A fitted model's guesses (not simulated directly):

Calculations on CsBiCu₂F₈ (space group I422) with ML-r²SCAN yield a zero point energy of 42.1 meV/atom.
With ML-r2SCAN shifted to the HSE06 gap, we obtain for Y₂HfO₅ (space group Cmcm) a predicted onset above band gap of 0.403 eV.
Calculations on Pd₃GeBi₂ (space group Cmc2₁) with ML-r²SCAN yield a cohesive energy with spin-orbit coupling of 3.54 eV/atom.
Calculations on Sc₂NH₂ (space group P3̄m1) with ML-r²SCAN yield a transverse sound speed of 5.37 km/s.